A fitted model's guesses for known or invented materials (not first-principles results)

When the (11-21) surface of Sc21Al21Ge21Rh10 (P-62m) is calculated with ML-GGA-PBEsol, the surface energy σ is 1.5 J m⁻².
When Sr$_3$Li$_2$Bi$_6$P$_6$Pd$_3$ (I-4m2) is calculated with ML-r²SCAN, the unscreened plasma frequency is 3.6 eV.
We ran ML-r²SCAN on Ca$_3$CuGe$_3$ (C2/m) and found that its elastic shear modulus is 42 GPa.
We ran ML-r2SCAN with HSE06 band edges on a vacancy on the N sublattice in Sr$_2$SmMgN$_3$ (C2/m) (remark: further charges may be stable; 4f levels left out) and found that its (+/0) thermodynamic transition level above the valence band edge is 1.9 eV.
We ran ML-r²SCAN on KNaNdTaO5 (Pnma) and found that its ε(0) is 12.
We ran ML-r²SCAN on neutral V_In in L21 InCu2Tm (μ_In at the In-rich limit) and found that its ΔE$_f$ is 2.6 eV.
We ran ML-r2SCAN+rVV10 on Te3Se4S3O2 (P21/m) (at 300 K) and found that its k$_L$ (no isotope scattering) is 0.8 W/m·K.
When Cs$_2$Na (P4$_2$/mnm) is calculated with ML-r²SCAN, the elastic shear modulus is 3.6 GPa.
When the (111) surface of YMo3O6 (Ia-3) (from the bulk band edges) is calculated with ML-r2SCAN+U, the ionization energy is 4.8 eV.
When Ba2Zn4CuSeO10 (P21/c) is calculated with ML-r²SCAN, the ΔE$_f$ is -1.7 eV/atom.
We ran ML-r²SCAN on Cd$_2$Zn$_2$SSe$_3$ (C2) and found that its optical dielectric constant calculated with r2SCAN is 6.3.
We ran ML-r2SCAN+rVV10 with HSE06 band edges on P4/nmm CaHCl(001) on P42/mbc SeO2(100) and found that its valence band lineup (film measured from the substrate) is 2.5 eV.
We ran ML-r²SCAN on amorphous SiO$_2$/HfO$_2$ with a mixed-oxide dipole layer (75% Ta, 25% Nb) (remark: a learned potential made the glass; this method failed a lab check; the HfO2 is largely crystalline) and found that its V$_t$ shift is -0.21 V.
When MgBe$_2$Te$_3$ (P6$_3$/mmc) (temperature: 300) is calculated with ML-r²SCAN, the directionally averaged lattice thermal conductivity κ$_l$ at 300 K for a monoisotopic composition (Peierls–Boltzmann equation, r2SCAN) is 6 W/m·K.
When the (10-2) face of Fe$_3$PtP$_4$ (Pm) is calculated with ML-r²SCAN, the surface energy σ is 1.3 J m⁻².
We ran ML-r2SCAN+rVV10 with HSE06 band edges on Mo$_3$Ge(100) on a SrNiF$_6$(11-20) substrate (remark: this method failed a lab check) and found that its n-type Schottky barrier height is 0.4 eV.
When Cs8I5Br3 (R-3m) is calculated with ML-r2SCAN+rVV10, the m$_h$* is 4 m_e.
When CuGaS$_2$(103) with a ZnCl$_2$(110) overlayer is calculated with ML-r2SCAN+rVV10 (remark: this method failed a lab check), the work of separation is 0.9 J m⁻².
When O on the N site in Al$_{17}$O$_{21}$N$_3$ (P1) (in the growth environment that most promotes this defect) is calculated with ML-r2SCAN with HSE06 band edges (remark: further charges may be stable), the defect formation energy with E$_F$ halfway between the VBM and CBM is -0.7 eV.
We ran ML-r2SCAN+rVV10 on amorphous Si$_{0.31}$Ti$_{0.28}$In$_{0.27}$Zn$_{0.14}$O$_x$ (remark: a learned potential made the glass) and found that its Young's modulus (Y) is 93 GPa.
We ran ML-r2SCAN with HSE06 band edges on Sb on Sn's site in Cu2BeSnSe4 (I-4) (remark: further charges may be stable) and found that its (+/0) thermodynamic transition level above the valence band edge is 0.6 eV.
When Mn3In2Br8 (Pm) (at 300 K) is calculated with ML-r2SCAN+U+rVV10, the k$_L$ (no isotope scattering) is 0.4 W/m·K.
When Nb(110) on NbN(110) (rock salt structure) is calculated with ML-r2SCAN+rVV10 (remark: this method failed a lab check), the work of separation is 4.2 J m⁻².
We ran ML-r²SCAN on a neutral vacancy on the Sc sublattice in Sc$_2$Tc$_2$C$_3$ (C2/m) (Sc-rich chemical potentials) and found that its ΔE$_f$ is 5.0 eV.
When amorphous Y$_{0.44}$Si$_{0.38}$Al$_{0.18}$O$_x$ is calculated with an ML model of a learned potential, the density (d) is 3.8 g/cm^3.
We ran an ML model of a dielectric-dependent hybrid + spin-orbit coupling on the BaSn$_{0.75}$Hf$_{0.25}$O$_3$/KTaO$_3$ heterojunction, (001) orientation, at the in-plane lattice constant of SrHfO$_3$ (remark: this method failed a lab check) and found that its conduction band lineup (second layer measured from the first layer) is -0.7 eV.
When the (110) surface of Mg4TaCd2GaSb16 (P1) is calculated with ML-r2SCAN+rVV10, the surface energy σ is 0.5 J m⁻².
When the (001) face of YCuAl$_{11}$ (C2/m) is calculated with ML-r²SCAN, the surface energy σ is 1.0 J m⁻².
When the LiBr(110)/Si$_2$CN$_4$(100) heterointerface is calculated with ML-r2SCAN+rVV10 with HSE06 band edges, the valence band lineup (film measured from the substrate) is 0.0 eV.
We ran ML-r²SCAN on amorphous Zn47Al40Si13 oxide (remark: a learned potential made the glass) and found that its static relative permittivity is 9.
When Nb on Hf's site in HfTiO4 (P-1) is calculated with ML-HSE (remark: further charges may be stable), the (+/0) thermodynamic transition level above the valence band edge is 3.7 eV.
We ran ML-r²SCAN on Sr2RuFe2 (Pmmn) and found that its unscreened plasma frequency is 2.1 eV.